Estimated by a model fitted to DFT

At the ML-r²SCAN+rVV10 level, LuS(100) (Fm-3m)/La2TiO5(001) (Pnma) (remark: this method failed a lab check: work of separation) shows a work of separation per unit area of 2 J/m2.

At the ML-r²SCAN+rVV10 level, Co(10-10) (P63/mmc)/ScPt3(110) (Pm-3m) shows a work of separation per unit area of 4.32 J/m2.

According to ML-r²SCAN+rVV10, P6/mmm ThNi2(0001) on F-43m GaAs(111)B (remark: this method failed a lab check: work of separation) has a work of separation per unit area of 3.08 J/m2.

According to ML-r²SCAN+rVV10, Ti5Si3(0001) (P63/mcm)/Tb(10-11) (P63/mmc) has a work of separation per unit area of 2.88 J/m2.

According to ML-r²SCAN+rVV10, Au(110) (Fm-3m)/Er(10-10) (P63/mmc) has a work of separation per unit area of 3.71 J/m2.

At the ML-r²SCAN+rVV10 level, Ni3Sn4(001) (C2/m)/NiSi(111) (Pnma) shows a work of separation per unit area of 2.8 J/m2.

At the ML-r²SCAN+rVV10 level, Pd(001) on ZrSi(210) (FeB structure) (remark: this method has passed no lab check, and failed one on pairs that react) shows an interface separation energy of 4.41 J/m2.

According to ML-r²SCAN+rVV10, P6/mmm ZrB2(10-11) on Fm-3m LaBi(100) has a work of separation per unit area of 2.01 J/m2.

At the ML-r²SCAN+rVV10 level, ZrH2(112) (I4/mmm)/VTc(110) (Pm-3m) shows a work of separation per unit area of 3.1 J/m2.

At the ML-r²SCAN+rVV10 level, the interface between CuZn(110) and Hf-terminated orthorhombic perovskite-type SrHfO3(101) (remark: this method failed a lab check: a work of adhesion's change between two substrates) shows an interface separation energy of 1.12 J/m2.

At the ML-r²SCAN+rVV10 level, SbI3(10-11) (R-3)/Cs2ZrCl6(100) (Fm-3m) shows a work of separation per unit area of 0.2 J/m2.

According to ML-r²SCAN+rVV10, F-43m NbRuSb(110) on Fm-3m SnF3(111) has a work of separation per unit area of 1.19 J/m2.